Estimates, from a fitted model

ML-estimated enthalpy of formation [eV atom⁻¹]
rhombohedral BSF (space group R-3m, #166): -1.6
Sc6OsO12: -3.3
cubic Mn1.72Fe0.2O0.78Nb0.3 (space group Pn-3m, #224): -1.0
AsBe: -0.25
LaPd2: -0.8
Cr2Cu: 0.12
PdB2: -0.13
HfAl0.28Zn2.72: -0.32
K2SnS3: -1.1
RbBrO2F2: -1.2
HfCu5: -0.13
ZrP2Se7: -0.56
Zn4Te3Se (space group Pmn21): -0.66
ZnNiBr4: -0.9
Tl5Se3: -0.32
Tl2S3: -0.24
NiPd2: -0.04
Er3TiAl2Cr6: -0.14
Nd2Zr3P19: -0.73
KIO2Cl2: -1.0
Rb2PrPtBr9: -1.5
Na0.04Zr0.96H1.96: -0.57
LuScO3: -3.9
Na3LaRe3HO13: -2.1
AgB2: 0.17
NbOs4: -0.14
Na2MgF4: -3.4
K9NO3: -0.9
Hf3Cr8: -0.06
Ce0.1Y4.9Sb3: -1.1
K2W2Se7: -0.65
BaBeS2: -1.8